{"formula": "VBSe4", "sg": "#152", "case": "(10-12)-oriented surface", "xc": "ML-DFT-r2SCAN", "E_ads of NH3 (r2SCAN) [eV]": -0.94}
{"formula": "SnZnAs2", "sg": "#122", "case": "(110)-oriented surface", "xc": "ML-RPBE", "OH adsorption energy (RPBE) [eV]": 0.19}
{"formula": "PdS2", "sg": "#58", "case": "(010)-oriented surface", "xc": "ML-RPBE", "OH adsorption energy (RPBE) [eV]": 1.11}
{"formula": "NiLu2O4", "sg": "#55", "case": "(101)-oriented surface", "xc": "ML-RPBE", "adsorption energy of atomic hydrogen at the GGA-RPBE level [eV]": -0.34}